Machine-learning estimates, not calculations

Calculations on a film of β-W(110) on In2O3(110) with ML-r²SCAN+rVV10 (remark: this method failed a lab check: work of separation) yield an ideal work of separation (W_sep) of 3.4 J/m^2.
With ML-r²SCAN+rVV10, we obtain for a film of Mo3Ge(100) on Sr3Ti2O7(001) (remark: this method failed a lab check: work of separation) an ideal work of separation (W_sep) of 1.5 J/m^2.